Neural-network predictions for materials that may not exist (not first-principles results)

When the β-(Al0.375Ga0.625)2O3/β-Y2O3 heterojunction on β-Ga2O3(001) is calculated with an ML model of a dielectric-dependent hybrid + spin-orbit coupling (remark: this method failed a lab check), the VBO (first layer − the second layer) is 0.01 eV.
We ran ML-DD-RSH-CAM on the point defect Se_Al in monoclinic Al2Ca4C2O11 (space group C2, monoclinic) (remark: further charges may be stable) and found that its (0/+) CTL above the VBM is 4.80 eV.
We ran ML-r2SCAN+D3 on a-Se-S-Ge (35 at.% S and 24 at.% Ge, balance Se) (remark: a learned potential made the glass) and found that its formation energy E_f is -0.15 eV atom⁻¹.
We ran ML-HSE06 on the point defect V_Zn in orthorhombic ZnMg2SeS2 (space group Cmc2_1, orthorhombic) (remark: further charges may be stable) and found that its (-/0) CTL above the VBM is 1.41 eV.
When Pm-3m ScF3(110) on Pm-3m TlCl(110) is calculated with ML-r2SCAN+rVV10 with HSE06 band edges, the VBO (film − the substrate) is -4.39 eV.
When Cs2SeS2 (space group P1) is calculated with ML-r2SCAN+rVV10, the r2SCAN-BTE orientationally averaged lattice thermal conductivity at 300 K in the isotopically pure limit is 0.51 W m⁻¹ K⁻¹.
When a-Te-Ga-Sn (7 at.% Ga and 6 at.% Sn, balance Te) is calculated with ML-r2SCAN+rVV10 (remark: a learned potential made the glass), the gravimetric density is 5.74 g/cm³.
When Cd(0001)/ML α-In2Se3 (tetrahedral In down) is calculated with ML-r2SCAN+rVV10, the work of adhesion W_adh for rigid separation is 0.36 J/m^2.
When orthorhombic Ba-Cu-Zn compound BaCuZn (space group Pnma, orthorhombic) is calculated with ML-r2SCAN, the intraband plasma frequency is 3.30 eV.
When rhombohedral ZrTiSc2CSb3 (space group R3m, rhombohedral) is calculated with ML-r2SCAN, the G is 45.6 GPa.
We ran ML-r2SCAN+rVV10 on monoclinic SrSn3S4 (strontium tin sulfide) (space group Pm, monoclinic) and found that its electron band mass is 0.29 m₀.
When Ni(001) on MgWO4(−111) is calculated with ML-r2SCAN+rVV10 (remark: this method failed a lab check), the work of separation W_sep is 1.29 J/m^2.
We ran an ML model of a learned potential on amorphous Ta97V3 oxide and found that its specific mass is 6.08 g/cm³.
We ran ML-r2SCAN+rVV10 on the (001) surface of triclinic IrICl2 (space group P-1, triclinic) and found that its specific surface energy is 0.13 J/m^2.
When Zr3Nb2 (space group R-3m) is calculated with ML-r2SCAN, the estimated bandgap energy is 0.00 eV.
When the InAs0.1875P0.5Sb0.3125/Al0.5625Ga0.4375As0.9375P0.0625 heterojunction on GaAs(001) is calculated with ML-HSE06 + spin-orbit coupling (remark: this method failed a lab check), the VBO (first layer − the second layer) is 0.93 eV.
We ran ML-r2SCAN on orthorhombic AlTaO4 (aluminum tantalum oxide) (space group Pbcn, orthorhombic) (remark: without LO-TO splitting) and found that its highest Γ-point phonon frequency is 892 cm^-1.
When rhombohedral In3TeSe3 (space group R-3, rhombohedral) is calculated with ML-r2SCAN+rVV10, the estimated bandgap energy is 0.00 eV.
When a pair of Zn_Ti and Ti_Zn antisite defects in orthorhombic Zn3TiO5 (zinc titanium oxide) (space group Pmn2_1, orthorhombic) (charge: 0) is calculated with ML-r2SCAN, the swap energy ΔE_swap for two nearby atoms is 0.61 eV.
We ran ML-r2SCAN+rVV10 with HSE06 band edges on CuZn(110) on SrF2(111) and found that its φ_Bn is 3.59 eV.
When Pt3Sn(111) on KBr(110) is calculated with ML-r2SCAN+rVV10 (remark: this method failed a lab check), the work of separation W_sep is 0.48 J/m^2.
When monoclinic Ta2NbO8 (tantalum niobium oxide) (space group C2/m, monoclinic) is calculated with ML-G0W0 with spin-orbit coupling, the estimated bandgap energy is 3.77 eV.
We ran ML-r2SCAN on monoclinic Zr6C5 (zirconium carbide) (space group C2/c, monoclinic) and found that its mean linear CTE at 300 K is 5.5 ppm/K.
When HgGa2P3H3Te (space group Cmc21) is calculated with ML-HSEsol (remark: without LO-TO splitting), the highest Γ-point phonon frequency is 2528 cm^-1.
We ran ML-r2SCAN and PBEsol+U on tetragonal CdGa2Te4 (cadmium gallium telluride) (space group P-42_1m, tetragonal) and found that its static dielectric constant ε_0 is 12.5.
We ran ML-r2SCAN on triclinic Sc5Yb5Se6O9 (space group P-1, triclinic) and found that its estimated bandgap energy is 0.00 eV.
We ran ML-r2SCAN+rVV10 with HSE06 band edges on a tetragonal Sn(100)/tetragonal SnO2(100) Schottky contact (remark: this method failed a lab check) and found that its φ_Bn is -0.42 eV.
When trigonal RbCaBiBr6 (rubidium calcium bismuth bromide) (space group P312, trigonal) is calculated with ML-r2SCAN+rVV10, the hole effective mass m_h* is 10.5 m₀.
We ran ML-r2SCAN with HSE06 band edges on Y2In on CdS(000-1) (remark: this method failed a lab check) and found that its φ_Bn is -0.05 eV.
When Pb(111) on Ta2O5(111) is calculated with ML-r2SCAN+rVV10 with HSE06 band edges, the φ_Bn is 0.88 eV.
When orthorhombic Zn2ThO4 (zinc thorium oxide) (space group Pmn2_1, orthorhombic) is calculated with ML-r2SCAN, the estimated bandgap energy is 2.39 eV.
When Ga in W at 600 K is calculated with ML-r2SCAN, the grain boundary segregation free energy is -1.00 eV.